Learned estimates of DFT results for known or invented materials (not calculations):

ML-r²SCAN run on rhombohedral Co3Ca2S2 (R-3m, #166), Co–Ca exchange defect, charge: 0 finished: ΔE for site exchange of a nearby atom pair = 3.76 eV
ML-r²SCAN run on tetragonal EuRh3B (P4/mmm, #123) finished: resistivity ρ at 300 K = 24.6 μΩ-cm